{"formula": "In2TiGe", "sg": "No. 225", "case": "Ge_Ti + Ti_Ge antisite pair, charge: 0", "xc": "ML-r²SCAN", "energy required to interchange two atoms on nearby lattice sites [eV]": 1.16}
{"formula": "Zn(10-10)/ML PtSe2 junction", "xc": "ML-r²SCAN+rVV10", "work of separation without relaxation [J/m²]": 0.50}
{"formula": "Ca4Mg4NbBiO8", "sg": "No. 11", "xc": "ML-r²SCAN", "estimated energy gap [eV]": 0.21}
{"formula": "P-3m1 SrMg2Bi2(0001) with a Fm-3m NdS(100) overlayer", "xc": "ML-r²SCAN+rVV10", "remark": "this method failed a lab check", "ideal work of separation [J/m²]": 0.84}
{"formula": "BaPd3Hg2", "sg": "No. 191", "xc": "ML-r²SCAN", "estimated energy gap [eV]": 0.00}
{"formula": "In2O3-SnO2-SiO2 glass (molar ratio 61.3:22.6:16.1)", "xc": "ML-r²SCAN+rVV10", "remark": "a learned potential made the glass", "E_form [eV atom⁻¹]": -1.91}
{"formula": "NPd4In", "sg": "No. 186", "case": "(10-10) surface plane", "xc": "ML-r²SCAN", "γ_surf [J/m²]": 1.29}
{"formula": "Ca2RhAl3", "sg": "No. 123", "xc": "ML-r²SCAN", "shear modulus G [GPa]": 37.5}